Estimates for ideal, clean interfaces

crystal	functional	remark	result
P42/mnm IrO2 (110) on a P63/mmc K3Bi (10-11) substrate	ML-predicted r²SCAN+rVV10	this method failed a lab check: work of separation	work of separation (WoS) 1.3 J m-2
P6/mmm NbAu2 (10-10) on a Fm-3m Au (111) substrate	ML-predicted r²SCAN+rVV10	-	work of separation (WoS) 3.8 J m-2
P4/mmm NbIr(101) on R-3m Sb(0001)	ML-predicted r²SCAN+rVV10	-	work of separation (WoS) 1.8 J m-2
P63/m Nb3Se4(10-10) on Cmcm TiSi2(010)	ML-predicted r²SCAN+rVV10	-	work of separation (WoS) 1.8 J m-2
I4/mmm Gd2BiO2 (001) on an I4/mmm Ba2SnO4 (001) substrate	ML-predicted r²SCAN+rVV10	this method failed a lab check: work of separation	work of separation (WoS) 1.4 J m-2
R-3c Ni3C (11-23) on a P42/nmc HfO2 (001) substrate	ML-predicted r²SCAN+rVV10	this method failed a lab check: work of separation	work of separation (WoS) 1.5 J m-2
P4/nmm HfSiS (001) on an Im-3m V (110) substrate	ML-predicted r²SCAN+rVV10	-	work of separation (WoS) 3.1 J m-2
Pm-3m TbMg(111) on Pm-3m ZrRu(110)	ML-predicted r²SCAN+rVV10	-	work of separation (WoS) 2.8 J m-2
Pbam Bi2Al4O9 (010) on a P42/mnm SnO2 (100) substrate	ML-predicted r²SCAN+rVV10	-	work of separation (WoS) 0.6 J m-2
orthorhombic perovskite-type CaZrO3 (001) covered by CuZn (110)	ML-predicted r²SCAN+rVV10	this method failed a lab check: a work of adhesion's change between two substrates	interfacial cleavage energy 1 J m-2
P63/mmc Ti (0001) on a P4/nmm ZrSiS (001) substrate	ML-predicted r²SCAN+rVV10	-	work of separation (WoS) 3 J m-2
F-43m ZnSe(110) on P63/mmc LaSeF(10-10)	ML-predicted r²SCAN+rVV10	-	work of separation (WoS) 0.3 J m-2
I-42d MgSiAs2 (100) on a Pnnm RuP2 (010) substrate	ML-predicted r²SCAN+rVV10	-	work of separation (WoS) 1.7 J m-2
R3m InSe(0001) on R-3 CrI3(0001)	ML-predicted r²SCAN+rVV10	-	work of separation (WoS) 0.3 J m-2
Cmcm TlI (001) on an I4/mmm Na2HgO2 (110) substrate	ML-predicted r²SCAN+rVV10	-	work of separation (WoS) 0.5 J m-2
Pnnm CuSe2 (001) on an I4/mcm Co2B (101) substrate	ML-predicted r²SCAN+rVV10	-	work of separation (WoS) 2.5 J m-2